Predictions of a model fitted to DFT for possibly hypothetical materials (not simulated directly).

Compound & Symmetry & System & Functional & Remark & Result \\
\hline
ZnCdSeS & Pca2₁ & - & ML-r²SCAN & without LO-TO splitting & highest zone-center phonon frequency 292 cm-1 \\
AcOCl(001) on top of Au(111) & - & - & ML-r²SCAN+rVV10 & this method failed a lab check & work of separation 0.6 J/m² \\
amorphous hafnium aluminum zirconium oxide (Al/(Hf+Al+Zr) = 0.07, Zr/(Hf+Al+Zr) = 0.07) & - & - & ML-r²SCAN with HSE06's shift & a learned potential made the glass; this method failed a lab check & predicted Tauc gap 5.4 eV \\
AlNbO4 & Cm & - & ML-HSE06 & - & electronic permittivity 3.8 \\
Bi2Ga4O9 & Pbam & Bi and Ga on each other's sites, charge: 0 & ML-r²SCAN & - & energy to exchange two nearby atoms 2.4 eV \\
CrSrF₅ & P2₁2₁2₁ & - & ML-r²SCAN & - & shear modulus 25 GPa \\
Y₃Ge₅(001) on top of WO₃(001) & - & - & ML-r²SCAN+rVV10 & this method failed a lab check & work of separation 1.7 J/m² \\
SnZnV₆ & Pm-3 & Sn/V site exchange, charge: 0 & ML-r²SCAN & - & energy to exchange two nearby atoms 0.7 eV \\
FeLaO₃(1 0 1) & Pnma & - & ML-r²SCAN & - & ionization energy 4.7 eV \\
Sr3CaCr4O16 & P-1 & (010) surface & ML-r²SCAN & - & surface energy 0.4 J/m2 \\
Al₆Ni₅Cr & Cmmm & - & ML-r²SCAN & - & predicted band gap 0.0 eV \\
SiP₂O₇(10-11) & R-3 & from the bulk band edges & ML-HSE06 & - & ionization energy 11.5 eV \\
SmSeF & P4/nmm & Se on the F site & ML-r²SCAN with HSE06 band edges & further charges may be stable; 4f levels left out & transition level above valence band (+1/0) 0.7 eV \\
Al₃AgSe₅ & P1 & neutral vacancy on the Ag sublattice, under silver-rich conditions & ML-r²SCAN+rVV10 & - & formation energy 1.0 eV \\
largely disordered PtSc–ZrO₂ interface, interfacial oxygen 7 nm⁻² & - & - & ML-r²SCAN & a learned potential made the glass; this method failed a lab check & effective work function 3.8 eV \\
CuScSb & F-43m & - & ML-r²SCAN & - & predicted band gap 0.0 eV \\